Estimates, from a fitted model

For each compound: ML-estimated thermal conductivity k [W/mK]; ML-estimated linear coefficient of thermal expansion [10⁻⁶/K]; ML-estimated formation enthalpy [eV atom⁻¹]; ML-estimated bulk modulus [GPa]
InP0.7Sb0.3: 9 5.0 -0.27 62
InP0.15As0.85: 10 5.1 -0.31 60
HoVIn2O7: 1.9 6.2 -2.56 134
Ca2O3: 6.2 13.7 -2.68 106
Cu12Sb4Se13: 0.65 14.4 -0.25 39.3
RbLu7S11: 2.1 9.3 -2.23 62
ZrCoGe: 7.1 10.3 -0.76 157
Sr4GdAl3O10: 1.6 8.8 -3.43 110
Cs2CoO2: 1.1 22.2 -1.39 28.9
HfTeP: 5.5 10.5 -1.00 68
YZnSb: 13 14.8 -0.81 66
LiZnPt: 90 16.9 -0.57 111
ZnP: 3.1 10.7 -0.30 80
W3Ge6.88Ga0.12: 14 10.0 0.01 180
CoAsIr (space group Pnma): 5.7 11.0 -0.23 215
Ga2GeO5: 6.3 6.6 -2.16 135